Estimates from a network trained on simulations (not simulated directly):

| Formula | Space group | System | Method | Remark | Charge-state transition level (+/0) referenced to the VBM [eV] |
|---|---|---|---|---|---|
| laurionite-type barium chloride hydroxide | - | vacancy on the chlorine sublattice (V_Cl) | ML-DD-RSH-CAM | further charges may be stable | 6.5 |
| Cd₂SrGeSe₄ | P3₁21, no. 152 | strontium-site calcium (Ca_Sr) | ML-HSE06 | further charges may be stable | 0.0 |
| dipotassium tetrathionate | Cc, no. 9 | oxygen-site nitrogen (N_O) | ML-HSE06 | further charges may be stable | 1.4 |
| NpAcYO₆ | P3̄1c, no. 163 | vacancy on the oxygen sublattice (V_O) | ML-DD-RSH-CAM | further charges may be stable | 4.2 |